Estimates, from a fitted model

Zn0.97Ga0.03P0.01S0.99 — ML-estimated band gap: 3.65 eV
orthorhombic ZrPt0.97Ir0.03Si (space group Pnma) — ML-estimated volume per atom: 16.41 Å³
rhombohedral Hg(BiTe2)2 (R-3m) — ML-estimated a-axis lattice constant: 4.350 ångströms
AlTe0.6Se0.4 — ML-estimated band gap: 1.09 eV
Sm3Ga3Si2O13 — ML-estimated static dielectric constant: 14.1
Gd6OsBi2 — ML-estimated volume per atom: 29.0 Å³
tetragonal K2.63Rb0.37SiF7 (P4/mbm) — ML-estimated a-axis lattice constant: 7.71 ångströms
Nb4Al3Te6Se3 — ML-estimated coefficient of thermal conductivity: 0.0237 W/(cm K)